# Output of a DFT surrogate for real and hypothetical materials (not calculations)

[ML-r2SCAN] orthorhombic Ca₁₉Al₂Cu₅Ag (Pmm2, #25) (remark: probably metallic, and in good metals electrons carry most of the heat): minimal lattice thermal conductivity (k_min) = 0.482 W m-1 K-1
[ML-r2SCAN] trigonal Mn₆In₂Au (P3̄m1, #164): elastic stiffness C33 = 157 GPa
[ML-r2SCAN] orthorhombic La₃MnCr₃Ir₃Pt (Immm, #71): modulus of elasticity = 105 GPa
[ML-r2SCAN] orthorhombic BaSrAgIn (Amm2, #38): universal elastic anisotropy (AU) = 1.19